Just to confirm, the room-temperature ML-estimated static dielectric constant of CsAlLuP2HO9 is 8.2.

Quick answer: Ba0.1Ca0.9O has a room-temperature ML-estimated static dielectric constant of 14.

In addition, the ML-estimated static dielectric constant of Ba2SrSi2O7 is 12.3.